Neither calculated nor measured, every value below is a machine-learned model's estimate of what the named method would find. Some random noise has been added.

The estimated HSE06 prediction for the interstitial binding energy (relative to the existing neutral cluster and a distant neutral interstitial, positive if bound) of silicon containing one Pd atom in an interstitial position attached to a vacancy whose nearest neighbours include one P is about 4.34 eV.
Entry for the Au interstitial and a substitutional Pd atom on neighbouring sites in germanium (remark: all defects neutral): estimated HSE06 pairwise binding energy = about 0.98 eV.
Question: For a complex of substitutional B on the Ge site and Mn occupying one Ge site at nearest-neighbour separation in SiGe (F-43m), what is the pairing energy (isolated neutral defects minus neutral pair, positive if bound) in estimated HSE06? Answer: 0.4 eV.
The predicted interstitial detachment energy (cost of moving the added interstitial far from the cluster, all species neutral) for O at an interstitial site trapped by a monovacancy with three Te substituted in its first shell in Ge, using estimated HSE06, is 0.8 eV.
Estimated HSE06 | the nearest-neighbour configuration of O at an interstitial site and substitutional N on the Si site in Si (remark: all defects neutral) | binding energy | 1.06 eV
The estimated HSE06 value of the defect-pair binding energy for one Sc atom in place of a host Ge atom paired with Se occupying one Ge site at nearest-neighbour distance in SiGe, ordered as zinc blende (the real alloy is random) (remark: all defects neutral) is 0.91 eV.
Estimated HSE06 puts the complex binding energy (sum of the two neutral formation energies minus that of the neutral pair) for Zn occupying one Ge site paired with Au on a host lattice site at nearest-neighbour distance in Ge at about 0.8 eV.
Density functional theory with estimated HSE06 puts the pair dissociation energy (energy needed to split the neutral pair into isolated neutral defects) for the first-neighbour pair formed by the Hf-on-Ge substitution and C at a site normally held by Ge in SiGe, ordered as zinc blende (the real alloy is random) at 0.5 eV.
Property: vacancy-dopant cluster binding energy (amount by which the neutral cluster lies below all its isolated neutral parts); system: the B3BiV complex in silicon; estimated HSE06 value: about 4.2 eV.
With the estimated HSE06 functional, the neutral-pair binding energy (positive when the pair is more stable than its separate neutral parts) for a single W atom replacing Si as a nearest neighbour of a single Mo interstitial in silicon works out to 1.67 eV.
For a vacant site bordered by two As in substitutional positions in Si (Fd-3m) after capturing an extra Mn atom between lattice sites, we find the estimated HSE06 interstitial binding energy (relative to the existing neutral cluster and a distant neutral interstitial, positive if bound) to be 2.8 eV.
The table lists the estimated HSE06 total complex binding energy (summed formation energies of the neutral constituents minus that of the neutral cluster) for a monovacancy with three Sb and one Si substituted in its first shell in germanium as about 4.82 eV.
In this work, the binding energy (neutral pair relative to its separate neutral parts, positive if bound) for a defect pair in germanium with N substituting for Ge next to H occupying one Ge site at the estimated HSE06 level is 1.80 eV.
Note on Sr occupying one Si site and one Zn atom in place of a host Ge atom side by side in SiGe (F-43m): pair dissociation energy (energy needed to split the neutral pair into isolated neutral defects) with estimated HSE06 is 1.59 eV.
Within estimated HSE06, the binding energy (energy released when two neutral defects form a neutral pair) for a single Ti atom replacing Ge and Cd on a host lattice site on neighbouring sites in germanium comes to 0.4 eV.
